| compound | space group | case | functional | result |
|---|---|---|---|---|
| ThSiO4 | C222_1 | temperature: 300 | ML-r²SCAN | directionally averaged lattice thermal conductivity κl at 300 K for a monoisotopic composition (Peierls–Boltzmann equation, r2SCAN) 5.0 W/(m K) |
| cesium rubidium scandium oxide CsRbSc2O4 | P4mm | temperature: 300 | ML-r²SCAN | directionally averaged lattice thermal conductivity κl at 300 K for a monoisotopic composition (Peierls–Boltzmann equation, r2SCAN) 3.6 W/(m K) |
| CuMg14AlO16 | P4/mmm | at 300 K | ML-r²SCAN | monoisotopic lattice thermal conductivity 12.6 W/(m K) |
| CdHf2Zr3Sb2O16 | P1 | temperature: 300 | ML-r²SCAN | directionally averaged lattice thermal conductivity κl at 300 K for a monoisotopic composition (Peierls–Boltzmann equation, r2SCAN) 4.1 W/(m K) |
| NaB3W3O14 | P-43m | temperature: 300 | ML-r²SCAN | directionally averaged lattice thermal conductivity κl at 300 K for a monoisotopic composition (Peierls–Boltzmann equation, r2SCAN) 2.09 W/(m K) |
| Ra4Ca2Po3S12 | P-1 | - | ML-r²SCAN+rVV10 | directionally averaged lattice thermal conductivity κl at 300 K for a monoisotopic composition (Peierls–Boltzmann equation, r2SCAN) 0.83 W/(m K) |
| double perovskite Ba2InTaO6 | - | - | ML-r²SCAN | directionally averaged lattice thermal conductivity κl at 300 K for a monoisotopic composition (Peierls–Boltzmann equation, r2SCAN) 6.5 W/(m K) |
| Rb2InSi4O10F | I4/m | T = 300 K | ML-r²SCAN | monoisotopic lattice thermal conductivity 1.39 W/(m K) |